# ML estimates for real and hypothetical materials

Calculations on Au(100) [Fm3̄m] on YCrO₃(001) [Pnma] with ML-r²SCAN+rVV10 (remark: this method failed a lab check) yield an interfacial work of separation of 1.22 J/m2. With ML-r²SCAN+rVV10, we obtain for Ni₃Sn₄(001) [C2/m] on SrZrO₃(001) [Pnma] (remark: this method failed a lab check) an interfacial work of separation of 1.10 J/m2. With ML-r²SCAN+rVV10, we obtain for Xe(100) [Fm3̄m] on Cu₂WS₄(001) [I4̄2m] (remark: this method failed a lab check) an interfacial work of separation of 0.16 J/m2. Calculations on ZnS(110) [F4̄3m] on NiF₂(100) [P4₂/mnm] with ML-r²SCAN+rVV10 (remark: this method failed a lab check) yield an interfacial work of separation of 0.57 J/m2. With ML-r²SCAN+rVV10, we obtain for IrF₃(011̄2) [R3̄c] on LaCuOSe(102) [P4/nmm] (remark: this method failed a lab check) an interfacial work of separation of 1.62 J/m2. With ML-r²SCAN+rVV10, we obtain for NbP(001) [I4₁md] on NdMg₂(100) [Fd3̄m] (remark: this method failed a lab check) an interfacial work of separation of 2.91 J/m2. With ML-r²SCAN+rVV10, we obtain for P63cm YInO3(11-20) on Pmn21 Cu3PSe4(010) (remark: this method failed a lab check) an interfacial work of separation of 0.69 J/m2. Calculations on K₂Se(111) [Fm3̄m] on CdO(112̄0) [P6₃mc] with ML-r²SCAN+rVV10 (remark: this method failed a lab check) yield an interfacial work of separation of 0.70 J/m2. Calculations on Ba₃Nb₂O₈(0001) [R3̄m] on AgAuF₄(101) [I4/mcm] with ML-r²SCAN+rVV10 (remark: this method failed a lab check) yield an interfacial work of separation of 0.75 J/m2. Calculations on VB₂(101̄1) [P6/mmm] on InP(100) [F4̄3m] with ML-r²SCAN+rVV10 (remark: this method failed a lab check) yield an interfacial work of separation of 1.87 J/m2. With ML-r²SCAN+rVV10, we obtain for Al(110) [Fm3̄m] on CaS(100) [Fm3̄m] (remark: this method failed a lab check) an interfacial work of separation of 0.59 J/m2. Calculations on Si₃Ge(112) [P4̄m2] [diamond structure (110)] on AlGaN₂(100) [Pmc2₁] [wurtzite (11-20)] with ML-r²SCAN+rVV10 (remark: this method failed a lab check) yield an interfacial work of separation of 2.38 J/m2. Calculations on RbSmO₂(0001) [R3̄m] on InP(100) [F4̄3m] with ML-r²SCAN+rVV10 (remark: this method failed a lab check) yield an interfacial work of separation of 0.31 J/m2. Calculations on LaCd(100) [Pm3̄m] on Cr₂O₃(011̄2) [R3̄c] with ML-r²SCAN+rVV10 (remark: this method failed a lab check) yield an interfacial work of separation of 2.54 J/m2. Calculations on Fm-3m Al(110) on Fm-3m Li3Sb(111), fit 2 with ML-r²SCAN+rVV10 (remark: this method failed a lab check) yield an interfacial work of separation of 0.87 J/m2. Calculations on P42/mnm MoO2(100) on Fm-3m NdSb(100) with ML-r²SCAN+rVV10 (remark: this method failed a lab check) yield an interfacial work of separation of 1.04 J/m2.